Estimates for ideal, clean interfaces

Q: What does surrogate r²SCAN+rVV10 give for C2 Ni5Ge3(100) on P4/mcc TaTe4(100)?
A: The work of separation is 1.69 J m-2.

Task: estimate the surrogate r²SCAN+rVV10 result for the MAX-phase Ti<sub>2</sub>GaN(0001)/fcc Cu(110) interface.
Answer: work of separation 4.19 J m-2

Q: What does surrogate r²SCAN+rVV10 give for the rock-salt CdO(100)/trirutile ZnSb<sub>2</sub>O<sub>6</sub>(100) interface?
A: The work of separation is 0.81 J m-2.

Task: estimate the surrogate r²SCAN+rVV10 result for the hexagonal Zr<sub>5</sub>Si<sub>3</sub>(0001)/cubic FeCo(110) interface.
Answer: work of separation 3.81 J m-2

Task: estimate the surrogate r²SCAN+rVV10 result for the cubic LiBr(100)/rhombohedral Bi<sub>2</sub>Te<sub>3</sub>(0001) interface.
Answer: work of separation 0.23 J m-2

Task: estimate the surrogate r²SCAN+rVV10 result for Pm-3n Nb3Pt(100) on Fm-3m Rh(100).
Answer: work of separation 5.9 J m-2

Task: estimate the surrogate r²SCAN+rVV10 result for the hexagonal Tc(10-10)/cubic LaTe(100) interface.
Answer: work of separation 2.49 J m-2

Q: What does surrogate r²SCAN+rVV10 give for the cubic AcH<sub>2</sub>(111)/C49 ZrSi<sub>2</sub>(021) interface?
A: The work of separation is 1.78 J m-2.

Task: estimate the surrogate r²SCAN+rVV10 result for the orthorhombic ZrSi(001)/orthorhombic Ge<sub>2</sub>ON<sub>2</sub>(100) interface (remark: this method failed a lab check: work of separation).
Answer: work of separation 3.08 J m-2

Q: What does surrogate r²SCAN+rVV10 give for an Al(111) coating on O-terminated PdCoO<sub>2</sub>(0001) (remark: this method has passed no lab check, and failed one on pairs that react)?
A: The work of separation is 4.59 J m-2.

Q: What does surrogate r²SCAN+rVV10 give for the δ-NbN(100)/rhombohedral CsICl<sub>2</sub>(01-12) interface (remark: this method failed a lab check: work of separation)?
A: The work of separation is 1.16 J m-2.

Q: What does surrogate r²SCAN+rVV10 give for the cubic Ge(110)/orthorhombic CaNb<sub>2</sub>O<sub>4</sub>(100) interface?
A: The work of separation is 1.34 J m-2.